Estimates, from a fitted model

For each compound: ML-estimated Debye characteristic temperature [K]; ML-estimated thermal conductivity κ [W/m·K]
Sr8Ga3Si43 (space group Pm-3n): 437 9.2
LaTaC3: 432 12.3
Te2Pd3Si: 185 11.6
Ti0.7Ni0.3Fe1.33Sb: 331 5.00
SnAu3: 144 40.6
SrTaP: 253 7.2
Tm2Si2O (space group P4/mbm): 376 13.4
Na2W2Se3O16: 294 2.00